Pr₄Mg₇Sn₄Ge₂ (space group No. 12) was studied in ML-DFT-r2SCAN, where its perceptual lightness L* equals 77.4.